| formula | symmetry | case | method | remark | result |
|---|---|---|---|---|---|
| WO(As2O7) | P2221 | interstitial H | ML-r2SCAN+rVV10 with HSE06 band edges | further charges may be stable | donor level (0/+1) above Ev 3.29 eV |
| Ag(Ga) alloy at 450 K | - | - | ML-r²SCAN | - | intergranular segregation free energy -0.19 eV |
| HfO2(110) (polar orthorhombic hafnia structure) covered by Pd(111) | - | - | ML-r2SCAN+rVV10 with HSE06 band edges | - | Schottky barrier Φn 3.47 eV |
| Si0.5625Ge0.4375–Ge heterointerface on Si0.75Ge0.25(001) | - | - | ML-HSE06 + SOC | this method failed a lab check | conduction-band edge of Ge above that of Si0.5625Ge0.4375 0.24 eV |